R-3c GaF3(01-12) on I4mm Pb2ZrTiO6(100) [perovskite (110)], fit 2
functional: ML-r2SCAN+rVV10 with HSE06 band edges
VBM of the film relative to the substrate: -3.8 eV

Ga4Zr3O12 in P-4, No. 81, temperature: 300
functional: ML-r²SCAN
isotope-pure κ_ph at T = 300 K, averaged over directions (BTE, r2SCAN): 4 W/m·K